Estimated by a model fitted to DFT

{"formula": "Cu2ZnGeS4(001) covered by Nb3Si(100)", "xc": "estimated r2SCAN+rVV10", "remark": "this method failed a lab check: work of separation", "ideal work of separation (W_sep) [J m⁻²]": 2.46}
{"formula": "Pm-3m TbHg(110) on Pna21 ZnCl2(010)", "xc": "estimated r2SCAN+rVV10", "remark": "this method failed a lab check: work of separation", "ideal work of separation (W_sep) [J m⁻²]": 1.5}
{"formula": "Pd(100) covered by HfW2(111)", "xc": "estimated r2SCAN+rVV10", "ideal work of separation (W_sep) [J m⁻²]": 5.77}
{"formula": "Be(0001) on polar orthorhombic hafnia-structured HfO2(210)", "xc": "estimated r2SCAN+rVV10", "remark": "this method failed a lab check: a work of adhesion's change between two substrates", "separation work [J m⁻²]": 1.2}
{"formula": "LuN(100) covered by LiPd(10-11)", "xc": "estimated r2SCAN+rVV10", "remark": "this method failed a lab check: work of separation", "ideal work of separation (W_sep) [J m⁻²]": 1.38}
{"formula": "Pm-3m Pd3Sn(111) on P63/mmc InGaO3(0001)", "xc": "estimated r2SCAN+rVV10", "remark": "this method failed a lab check: work of separation", "ideal work of separation (W_sep) [J m⁻²]": 1.18}
{"formula": "P4/mmm CoPt(001) on Pm-3m HoTl(111)", "xc": "estimated r2SCAN+rVV10", "ideal work of separation (W_sep) [J m⁻²]": 3.73}
{"formula": "P21/c Pd7Se2(001) on Fm-3m LiF(100)", "xc": "estimated r2SCAN+rVV10", "remark": "this method failed a lab check: work of separation", "ideal work of separation (W_sep) [J m⁻²]": 0.38}
{"formula": "P6222 NbGe2(0001) on I-42m Cu2HgSiTe4(001)", "xc": "estimated r2SCAN+rVV10", "remark": "this method failed a lab check: work of separation", "ideal work of separation (W_sep) [J m⁻²]": 1.27}
{"formula": "BiNbO4(010) covered by KAuO2(011)", "xc": "estimated r2SCAN+rVV10", "ideal work of separation (W_sep) [J m⁻²]": 0.5}
{"formula": "Ta2C(10-10) covered by Mo3Ga(110)", "xc": "estimated r2SCAN+rVV10", "ideal work of separation (W_sep) [J m⁻²]": 5.62}
{"formula": "Ca2Si(001) covered by NaHoS2(10-11)", "xc": "estimated r2SCAN+rVV10", "ideal work of separation (W_sep) [J m⁻²]": 1.07}
{"formula": "Pm-3m RuAl(110) on Fm-3m ZrN(100)", "xc": "estimated r2SCAN+rVV10", "ideal work of separation (W_sep) [J m⁻²]": 2.85}
{"formula": "Zr2InN(0001) covered by TiGe2(010)", "xc": "estimated r2SCAN+rVV10", "ideal work of separation (W_sep) [J m⁻²]": 3.55}
{"formula": "Nb3Ge(111) covered by Au(111)", "xc": "estimated r2SCAN+rVV10", "ideal work of separation (W_sep) [J m⁻²]": 3.37}
{"formula": "YCo5(11-21) covered by HoHg(111)", "xc": "estimated r2SCAN+rVV10", "ideal work of separation (W_sep) [J m⁻²]": 3.24}
{"formula": "SrGa2Te4(110) covered by Tl2PtCl6(111)", "xc": "estimated r2SCAN+rVV10", "ideal work of separation (W_sep) [J m⁻²]": 0.41}
{"formula": "Pm-3m AuZn(111) on Fm-3m Ca(100)", "xc": "estimated r2SCAN+rVV10", "ideal work of separation (W_sep) [J m⁻²]": 2.57}
{"formula": "CuZn(110) on YF3(001)", "xc": "estimated r2SCAN+rVV10", "remark": "this method failed a lab check: a work of adhesion's change between two substrates", "separation work [J m⁻²]": 0.57}
{"formula": "P21212 Pd7Se4(110) on R-3m Ti5Al2C3(0001)", "xc": "estimated r2SCAN+rVV10", "ideal work of separation (W_sep) [J m⁻²]": 4.38}
{"formula": "WSi2(101) covered by Rh(110)", "xc": "estimated r2SCAN+rVV10", "ideal work of separation (W_sep) [J m⁻²]": 5.15}
{"formula": "LiCl(100) covered by PtS(112)", "xc": "estimated r2SCAN+rVV10", "ideal work of separation (W_sep) [J m⁻²]": 0.45}
{"formula": "Fm-3m YP(100) on Pm-3m TmIn3(100)", "xc": "estimated r2SCAN+rVV10", "ideal work of separation (W_sep) [J m⁻²]": 1.27}
{"formula": "P6/mmm MgB2(10-10) on P-3m1 Ta2C(01-11)", "xc": "estimated r2SCAN+rVV10", "ideal work of separation (W_sep) [J m⁻²]": 5.3}